CdPbLi2F8 (No. 65) by ML-DFT-r2SCAN => predicted energy band gap 2.91 eV
film of face-centered cubic Au(111) on cubic Rb3AuO(110) by ML-r2SCAN+rVV10 with HSE06 band edges (remark: this method failed a lab check) => Schottky barrier height for electrons 0.72 eV